Neural-network predictions for possibly hypothetical materials (not simulated directly)

ML-r2SCAN gives Fr2Cs3CI4 (P1) an estimated energy gap of 3.46 eV.

ML-r2SCAN predicts that Ti<sub>7</sub>Mo<sub>7</sub>C<sub>11</sub> (No. 8) has an estimated energy gap of 0.00 eV.